Learned estimates of DFT results for possibly hypothetical materials.

CaZr4As3 (space group R-3m)
functional: ML-r²SCAN
mean sound speed: 3.28 km/s